Machine-learning estimates, not calculations

* beta-Si3N4, substitutional C on the Si site adjacent to substitutional As on the N site (C_{Si}–As_{N}): ML-estimated HSE06 (remark: shallow levels aren't counted) E(+/0) - E_VBM 1.27 eV
* monoclinic HfO2, substitutional W on the Hf site adjacent to substitutional Li on the Hf site (W_{Hf}–Li_{Hf}): ML-predicted HSE06 (remark: shallow levels aren't counted) E(+/-) - E_VBM 1.23 eV
* α-quartz SiO2 in P3221, No. 154, C at an interstitial site adjacent to substitutional Li on the Si site (C_{i}–Li_{Si}): ML-estimated HSE06 complex binding energy (p-type limit, EF = Ev, isolated defects minus complex) 3.26 eV
* cubic BAs in F-43m, Ca on B's site next to Mg on B's site: estimated HSE06 complex binding energy (Ca_{B}^0 + Mg_{B}^- -> (Ca_{B}-Mg_{B})^-, isolated defects minus complex) 0.28 eV
* diamond cubic Si in Fd-3m, No. 227, Ni at an interstitial site adjacent to Ag on a lattice site (Ni_{i}–Ag_{Si}): ML-predicted HSE06 complex binding energy (Ag_{Si}^0 + Ni_{i}^0 -> (Ag_{Si}-Ni_{i})^0, isolated defects minus complex) 0.8 eV
* ordered Hf0.5Zr0.5O2 in Pc, No. 7, F at an interstitial site adjacent to substitutional Si on the Hf site (F_{i}–Si_{Hf}), an ordered alloy: ML-estimated HSE06 complex binding energy (neutral pair from neutral constituents, isolated defects minus complex) 0.82 eV
* ZnSe in F-43m, No. 216, diffusion of Se-site Te via Se vacancies, zinc-blende, 2- charge state: ML-estimated r2SCAN migration barrier 2.74 eV
* YOF in R-3m, No. 166, Sr_{i} migration, rhombohedral, 2+ charge state: estimated r2SCAN migration barrier 1.84 eV
* zinc-blende GaAs in F-43m, As on Ga's site next to Y on Ga's site: ML-estimated HSE06 complex binding energy (neutral pair from neutral constituents, isolated defects minus complex) 0.2 eV
* ZrO2 in P21/c, No. 14, N_{i} migration, monoclinic, 1- charge state: estimated r2SCAN migration barrier 2.01 eV
* wurtzite ZnO, substitutional Sn on the Zn site adjacent to substitutional Mo on the Zn site (Sn_{Zn}–Mo_{Zn}): ML-HSE06 complex binding energy (Mo_{Zn}^+ + Sn_{Zn}^+ -> (Mo_{Zn}-Sn_{Zn})^2+, isolated defects minus complex) -0.14 eV
* cubic diamond (C), Na at an interstitial site adjacent to Bi on a lattice site (Na_{i}–Bi_{C}): estimated HSE06 complex binding energy (Bi_{C}^+ + Na_{i}^+ -> (Bi_{C}-Na_{i})^2+, isolated defects minus complex) -0.81 eV
* α-Al2O3 in R-3c, No. 167, K at an interstitial site adjacent to substitutional Zr on the Al site (K_{i}–Zr_{Al}): estimated HSE06 complex binding energy (Zr_{Al}^- + K_{i}^+ -> (Zr_{Al}-K_{i})^0, isolated defects minus complex) 1.2 eV
* In2O3 in Ia-3, No. 206, Si_{i} migration, bixbyite, 2+ charge state: estimated r2SCAN migration barrier 1.57 eV
* HfSiO4 in I41/amd, No. 141, substitutional Mg on the Hf site adjacent to substitutional K on the Hf site (Mg_{Hf}–K_{Hf}): estimated HSE06 (remark: shallow levels aren't counted) E(4-/5-) - E_VBM 3.02 eV
* AlAs in F-43m, No. 216, Sb_{i} migration, zinc-blende, 3+ charge state: surrogate r2SCAN migration barrier 1.57 eV
* beta-Ga2O3, Cu at an interstitial site adjacent to substitutional Ta on the Ga site (Cu_{i}–Ta_{Ga}): ML-estimated HSE06 complex binding energy (Ta_{Ga}^0 + Cu_{i}^- -> (Ta_{Ga}-Cu_{i})^-, isolated defects minus complex) 0.63 eV
* GaN in P63mc, No. 186, Co_{i} migration, wurtzite, neutral charge state: ML-predicted r2SCAN migration barrier 0.65 eV
* 4H-SiC in P63mc, Na on Si's site next to Zn on Si's site: ML-predicted HSE06 (remark: shallow levels aren't counted) E(2-/3-) - E_VBM 1.76 eV
* 3C-GaP, F at an interstitial site adjacent to substitutional Li on the Ga site (F_{i}–Li_{Ga}): ML-estimated HSE06 complex binding energy (Li_{Ga}^2- + F_{i}^+ -> (Li_{Ga}-F_{i})^-, isolated defects minus complex) 1.61 eV
* Y2O3 in Ia-3, No. 206, Na_{i} migration, bixbyite, 1+ charge state: surrogate r2SCAN migration barrier 1.36 eV
* CuAu-I ordered In0.5Ga0.5As in P-4m2, No. 115, substitutional Ta on the In site adjacent to substitutional Sb on the In site (Ta_{In}–Sb_{In}), an ordered alloy: ML-estimated HSE06 (remark: shallow levels aren't counted) E_CBM - E(3+/2+) 0.57 eV
* h-BN in P63/mmc, No. 194, Na at an interstitial site adjacent to substitutional Zr on the B site (Na_{i}–Zr_{B}): estimated HSE06 (remark: shallow levels aren't counted) E(0/-) - E_VBM 5.54 eV
* GeO2 in P3121, No. 152, Br_{i} migration, α-quartz, 3+ charge state: ML-r2SCAN migration barrier 1.13 eV